# Predictions of a model fitted to DFT for known or invented materials (not calculations)

ML-r2SCAN+U and HSE06 predicts that Mg4Nb2O9 (Pbcn, #60) has a strongest infrared line's intensity of 1520 km/mol.
ML-r2SCAN meta-GGA gives copper disulfide (Pa-3, #205) a strongest infrared line's intensity of 304 km/mol.
ML-r2SCAN meta-GGA predicts that ScV3Ni2O11 (Immm, #71) has a strongest infrared line's intensity of 3691 km/mol.
ML-r2SCAN meta-GGA predicts that K2Ca2Si2O7 (P6_3/mmc, #194) has a strongest infrared line's intensity of 2580 km/mol.
ML-r2SCAN meta-GGA gives CsFeAlH6 (P312, #149) a strongest infrared line's intensity of 3229 km/mol.
ML-r2SCAN meta-GGA gives La2ScTaO7 (Imma, #74) a strongest infrared line's intensity of 1974 km/mol.
ML-r2SCAN meta-GGA gives Ba2Ag2Be2S5 (C2/m) a strongest infrared line's intensity of 1045 km/mol.
ML-r2SCAN+rVV10 and r2SCAN gives TiSn2C6S2N6O4 (P-1) a strongest infrared line's intensity of 5599 km/mol.